{"formula": "ordered Mg0.75Zn0.25Te", "sg": "P-43m", "case": "Li at the Mg position (LiMg)", "xc": "ML-HSE06", "remark": "further charges may be stable", "(0/-) CTL above the VBM [eV]": 0.42}
{"formula": "In2SnO5", "sg": "Cc", "case": "O self-interstitial (O_i)", "xc": "ML-r2SCAN with HSE06 band edges", "remark": "further charges may be stable", "(+/0) CTL above the VBM [eV]": 1.15}